Estimates for ideal, clean interfaces

Within estimated r2SCAN+rVV10, hexagonal niobium nitride (101̄0)/orthorhombic barium iodide (101) (remark: this method failed a lab check: work of separation) is found to have an interface separation energy of 0.34 J m-2.
I41/amd Mo2N(100) on I-42d MgGeP2(001) was studied in estimated r2SCAN+rVV10 (remark: this method failed a lab check: work of separation), where its interface separation energy equals 2.5 J m-2.
Within estimated r2SCAN+rVV10, tetragonal scandium phosphate (110)/cubic potassium chloride (100) is found to have an interface separation energy of 0.24 J m-2.
Pmn21 Ag3AsS4(010) on R-3m Ca2PI(0001) was studied in estimated r2SCAN+rVV10, where its interface separation energy equals 0.24 J m-2.
silicon carbide (111)B [F4̄3m]/hexagonal lithium peroxide (0001) was studied in estimated r2SCAN+rVV10, where its interface separation energy equals 3.53 J m-2.
Within estimated r2SCAN+rVV10, tetragonal copper dialuminide (101)/tetragonal Mo₅Ge₃(110) is found to have an interface separation energy of 3.29 J m-2.
hexagonal Y₅Si₃(0001)/tetragonal indium(101) was studied in estimated r2SCAN+rVV10, where its interface separation energy equals 2.12 J m-2.
I4/mmm SrGa4(103) on R32 Ni3Se2(10-11) was studied in estimated r2SCAN+rVV10, where its interface separation energy equals 1.14 J m-2.
Within estimated r2SCAN+rVV10, P6/mmm FeSn(20-21) on Pnma SrCO3(101) (remark: this method failed a lab check: work of separation) is found to have an interface separation energy of 0.66 J m-2.
cubic calcium(111)/tetragonal HfSiS(001) was studied in estimated r2SCAN+rVV10, where its interface separation energy equals 1.27 J m-2.
Within estimated r2SCAN+rVV10, cubic ScNi₂(100)/cubic rubidium oxide (100) (remark: this method failed a lab check: work of separation) is found to have an interface separation energy of 2.06 J m-2.
orthorhombic ruthenium diboride (100)/orthorhombic dicobalt silicide (001) was studied in estimated r2SCAN+rVV10, where its interface separation energy equals 4.05 J m-2.
monoclinic Ni₃Sn₄(001)/cubic potassium fluoride (100) was studied in estimated r2SCAN+rVV10 (remark: this method failed a lab check: work of separation), where its interface separation energy equals 0.3 J m-2.
the cerium(001)/hafnium disilicide (101) interface was studied in estimated r2SCAN+rVV10 (remark: this method has passed no lab check, and failed one on pairs that react), where its work of interfacial separation per unit area equals 2.92 J m-2.
Within estimated r2SCAN+rVV10, the niobium(110)/Y-terminated yttrium diboride (112̄1) interface (remark: this method has passed no lab check, and failed one on pairs that react) is found to have a work of interfacial separation per unit area of 2.2 J m-2.
the Pt₃Sn(111)/zirconium nitride (001) interface was studied in estimated r2SCAN+rVV10 (remark: this method has passed no lab check, and failed one on pairs that react), where its work of interfacial separation per unit area equals 2.88 J m-2.